Throughout this document, values are a machine-learned model's estimates of what the named functional would produce, not calculations or measurements. Some random noise has been added.

Density functional theory with ML-r2SCAN puts the interface segregation energy (lowest-energy interface site minus semiconductor bulk site) for Ru at an interstitial site located at the SiGe(001)/Ru2Si boundary (remark: an idealized interface) at -2.5 eV.
In the ML-r2SCAN description of the TaRh3/Si(001) interface with the B_i defect (remark: an idealized interface), the segregation energy is -2.7 eV.
The ML-r2SCAN value of the minimum segregation energy (interface minus semiconductor interior, at the most favourable site) for the Sn-on-Si substitution placed at the Ta2B (relaxed from COD 1511330)-on-Si(001) interface (remark: an idealized interface) is -0.19 eV.
We report the ML-r2SCAN segregation energy (negative when the best interface site is more stable than a site inside the semiconductor) for the P_Si substitutional defect at the Sr5Ge3/Si(110) interface (remark: an idealized interface) as -1.7 eV.
Turning to Sn at a site normally held by Si at the junction of Ca and Si(110) (remark: an idealized interface), the ML-r2SCAN segregation energy (final minus initial energy as the dopant leaves the semiconductor interior for the best interface site) amounts to about -0.28 eV.
In the case of interstitial Fe at the buried interface of ScNiSi-covered Si(001) (remark: an idealized interface), the dopant segregation energy (best interface site relative to the semiconductor interior, negative if the interface is preferred) from ML-r2SCAN is about -2.1 eV.
The ML-r2SCAN value of the best-site segregation energy (interface minus semiconductor interior) for a substitutional In atom at the plane of contact between Ru and SiGe(001) (remark: an idealized interface) is about -0.6 eV.
For a system consisting of a single Sb atom replacing Si at the interface of HfRh (relaxed from COD 1522742) on Si(111) (remark: an idealized interface), the ML-r2SCAN interfacial dopant segregation energy is -1.2 eV.
The segregation energy (negative when the best interface site is more stable than a site inside the semiconductor) for an interstitial H atom at the interface that Si(001) forms with amorphous Sc0.9Hf0.1O1.55 (remark: an idealized interface; a learned potential made the glass), according to ML-r2SCAN, is -1.00 eV.
Our ML-r2SCAN estimate of the bulk-to-interface segregation energy for interstitial Ti at the Si(111) face beneath a layer of PdTe (relaxed from COD 1538227) (remark: an idealized interface) is about -2.08 eV.
The ML-r2SCAN functional places the segregation energy (final minus initial energy as the dopant leaves the semiconductor interior for the best interface site) for a single Sb atom replacing Si at the plane of contact between BaGe6 and Si(001) (remark: an idealized interface) at -1.7 eV.
